1. HfZn3 in Cmcm: ML-r²SCAN bulk modulus K 114 GPa
2. amorphous Si54H46 at 1.873 g/cm³: ML-r2SCAN+rVV10 (remark: a learned potential made the glass) ΔE_form 0.18 eV/atom
3. NdNaF4 in P3: ML-r²SCAN formation enthalpy -3.81 eV/atom
4. cubic ScAuSn(110) on tetragonal FePt(101): ML-r2SCAN+rVV10 (remark: this method failed a lab check) interface separation energy 3.18 J/m²
5. MgSnAsP in I2_12_12_1, substitutional In impurity at the Sn site (InSn): an ML model of the study of a defect (r2SCAN+rVV10, against HSE06's band edges) (remark: further charges may be stable) energy of formation of the defect with the Fermi energy at the gap centre, in the growth limit that favours it 0.62 eV
6. a-(Al2O3)0.45(Ta2O5)0.351(SiO2)0.198: ML-r²SCAN (remark: a learned potential made the glass) energy of formation per atom -3.02 eV/atom
7. β-AlGaO3/β-Al0.25In0.25Ga1.5O3 on β-Al0.5In0.5GaO3(010): an ML model of a dielectric-dependent hybrid + SOC (remark: this method failed a lab check) conduction-band offset (β-Al0.25In0.25Ga1.5O3 minus β-AlGaO3) -0.96 eV
8. PO2 in P1: ML-HSE estimated E_g 5.51 eV
9. TiV2W2B4C3 in P-6m2, (20-23) surface: ML-GGA-PBEsol E_surf 3.66 J/m²
10. CsLa5ScIr16 in I4: ML-r²SCAN estimated E_g 0.00 eV
11. Sn(100) on CaCO3(10−14) (calcite structure): ML-r2SCAN+rVV10 with HSE06 band edges n-type Schottky barrier height 3.68 eV
12. HfSiS–1L-PtSe2 interface: ML-r2SCAN+rVV10 with HSE06 band edges (remark: this method failed a lab check) n-type Schottky barrier height 0.76 eV
13. O-terminated diamond(111)/LaNi3 interface: ML-r2SCAN with HSE06 band edges (remark: this method failed a lab check) n-type Schottky barrier height 4.20 eV
14. Cs24O7Te4 in Pm, (11-1) surface: ML-r2SCAN+rVV10 E_surf 0.19 J/m²
15. In0.5625Al0.4375As0.5Sb0.5/GaAsSb (87.5% Sb) heterojunction, coherently strained to (001)-oriented GaSb: ML-HSE06 + SOC (remark: this method failed a lab check) valence-band offset (In0.5625Al0.4375As0.5Sb0.5 minus GaAs0.125Sb0.875) -0.42 eV
16. In2Cu3Bi2 in I4mm, (1 1 0) surface: ML-r²SCAN E_surf 0.45 J/m²